Estimates, from a fitted model

Columns: ML-estimated longitudinal velocity [km s⁻¹]; ML-estimated heat of formation [eV atom⁻¹]; ML-estimated incompressibility [gigapascals]; ML-estimated Debye temperature [kelvin]; ML-estimated volume per atom [Å³]
InSeSO is 3.3 -0.79 28.9 200 22.2
Cu₄Ge₄Ce₃ is 4.5 -0.63 92 310 19.14
SrFeAlO₄ (P6₃, #173) is 6.0 -2.79 93 440 14.18
Sn₅Te₄Se is 3.4 -0.32 40.7 200 30.8
LuNi₀.₆Fe₀.₄Sb is 4.1 -0.74 98 250 19.80
Fe0.83Ni0.17 is 5.6 -0.01 145 420 11.88
Ge0.94S0.06 is 4.6 -0.03 66 320 22.1